# ML estimates for materials that may not exist (not first-principles results)

When Ag2HgSeI2 (Cmc21) is calculated with ML-HSE, the electronic polarisability is 27 Å³ per formula unit.

We ran ML-r²SCAN on C8H8N2OS (P-1) and found that its electronic polarisability is 20 Å³ per formula unit.

When BaCa(TiO$_3$)$_2$ (P321, no. 150) is calculated with ML-r²SCAN, the electronic polarisability is 17 Å³ per formula unit.

We ran ML-r2SCAN and r2SCAN+rVV10 on InAlP$_2$S$_8$ (P222, no. 16) and found that its electronic polarisability is 37 Å³ per formula unit.

We ran ML-HSE on ABW-type CsAlSiO$_4$ and found that its electronic polarisability is 9 Å³ per formula unit.

When Sc2CaS4 (Pnma) is calculated with ML-r²SCAN, the electronic polarisability is 23 Å³ per formula unit.

We ran ML-r²SCAN on K4OBrCl (Cmcm) and found that its electronic polarisability is 16 Å³ per formula unit.

When CaZnOS (P63mc) is calculated with ML-HSE, the electronic polarisability is 8 Å³ per formula unit.

We ran ML-r2SCAN and r2SCAN+rVV10 on SrSb2O4 (C2) and found that its electronic polarisability is 15 Å³ per formula unit.

When SrSeO$_4$ (Cmcm, no. 63) is calculated with ML-r²SCAN, the electronic polarisability is 8 Å³ per formula unit.

We ran ML-r²SCAN on CdSeO$_3$ (Pnma, no. 62) and found that its electronic polarisability is 8 Å³ per formula unit.

We ran ML-HSE on Sr$_6$Zn$_4$Fe$_4$Co$_6$O$_{25}$ (P$\bar{1}$, no. 2) and found that its electronic polarisability is 62 Å³ per formula unit.